Estimates, from a fitted model

# ML-estimated phonon thermal conductivity [W m⁻¹ K⁻¹]; ML-estimated bulk modulus K [gigapascals]
NbSnSe2 is 3.90 64
SrS0.53Te0.47 is 5.8 45.2
CuSiBiO is 3.70 55
In0.4Al0.6As is 13.7 70
Cd0.56Mg0.44O is 7.7 148
Al0.2In0.8CuTe2 is 3.63 44.7
Bi0.1Sb1.9S3 is 0.87 29.1
TlRe is 6.1 112